# Estimates from a network trained on simulations

Calculations on an InAs/In₀.₂₅Al₀.₃₁₂₅Ga₀.₄₃₇₅Sb heterostructure, coherently strained to (001)-oriented InAs with ML-HSE06 + spin-orbit coupling (remark: this method failed a lab check) yield a valence band offset ΔEv (positive if lower in In₀.₂₅Al₀.₃₁₂₅Ga₀.₄₃₇₅Sb) of -0.59 eV.
With ML-HSE06 + spin-orbit coupling, we obtain for a MgSe₀.₄₃₇₅Te₀.₅₆₂₅/Al₀.₈₁₂₅Ga₀.₁₈₇₅As₀.₁₂₅Sb₀.₈₇₅ heterostructure, coherently strained to (001)-oriented GaSb (remark: this method failed a lab check) a valence band offset ΔEv (positive if lower in Al₀.₈₁₂₅Ga₀.₁₈₇₅As₀.₁₂₅Sb₀.₈₇₅) of -1.41 eV.